Throughout this document, values are a machine-learned model's estimates of what the named functional would produce, not calculations or measurements. Some random noise has been added.

For a system consisting of the nearest-neighbour configuration of Ni at a site normally held by Ge and a single W interstitial in germanium, the surrogate HSE06 binding energy (energy released when two neutral defects form a neutral pair) is 2.04 eV.
The surrogate HSE06 number for the total association energy (energy released when the vacancy and all dopants come together, all species neutral) of the vacancy-centred BeSe3V cluster in Ge (Fd-3m) is 7.0 eV.
The neutral complex binding energy for the first-neighbour pair formed by Li on the Ge sublattice and Hf occupying one Si site in SiGe, ordered as zinc blende (the real alloy is random), according to surrogate HSE06, is 3.0 eV.
Modelling a single Ni interstitial attached to a monovacancy with two Al substituted in its first shell in Si with surrogate HSE06, one finds that the neutral-interstitial binding energy is 2.9 eV.
Surrogate HSE06 predicts the interstitial trapping energy for a single O interstitial added to a cluster of two Te substituted next to a vacancy in Si (remark: all defects neutral) to be about 2.8 eV.
Going by surrogate HSE06, the binding energy (separated minus paired, all defects neutral) for the Sc_Si substitutional defect adjacent to a single C atom replacing Si in SiGe, ordered as zinc blende (the real alloy is random) should be about 0.2 eV.
Surrogate HSE06 predicts the neutral complex binding energy for In on the Ge sublattice and a single Cr atom replacing Ge side by side in SiGe to be 0.09 eV.
Surrogate HSE06 | the complex formed when a single Nb interstitial joins a vacant site bordered by two N in substitutional positions in germanium | trapping energy (energy released when the neutral cluster binds one more neutral interstitial) | about 4.7 eV
Here the pair binding energy (neutral charge states, negative if unbound) for one O atom in an interstitial position and interstitial Ta side by side in Si (Fd-3m) is given by surrogate HSE06 as 0.53 eV.
The pair stabilization energy (energy saved by combining two neutral defects into a neutral complex) that surrogate HSE06 assigns to a defect pair in Si (Fd-3m) with the Li interstitial next to Ag at a site normally held by Si is 1.4 eV.
Going by surrogate HSE06, the stepwise interstitial binding energy for a single Cu interstitial attached to a monovacancy with one S substituted in its first shell in silicon (remark: all defects neutral) should be 3.4 eV.
The neutral binding energy (referenced to the two isolated neutral defects, positive if pairing is favoured) that surrogate HSE06 assigns to the S interstitial directly beside one O atom in an interstitial position in germanium is about 0.72 eV.
Estimated neutral-state binding energy for the first-neighbour pair formed by one Se atom in place of a host Ge atom and the Cr interstitial in SiGe, ordered as zinc blende (the real alloy is random) (surrogate HSE06): 0.5 eV.
Question: For the Cr_i defect attached to a dopant-vacancy complex of composition Al4V in Si (Fd-3m), what is the interstitial trapping energy (energy before capture minus energy after, neutral charge states throughout) in surrogate HSE06? Answer: about 2.21 eV.
What does surrogate HSE06 give for the pair binding strength (energy by which the neutral pair lies below its separate neutral constituents) of Sc occupying one Si site in the first coordination shell of the N interstitial in SiGe (F-43m)? about 1.8 eV.
According to surrogate HSE06, the pair binding energy (neutral charge states, negative if unbound) for the nearest-neighbour configuration of Y occupying one Si site and the Ba_Si substitutional defect in Si (Fd-3m) equals 2.4 eV.
This section concerns the vacancy-dopant cluster Zn4V in germanium with the S_i defect attached, whose incremental binding energy (separate cluster and interstitial minus the combined complex, all neutral) in surrogate HSE06 is 5.11 eV.
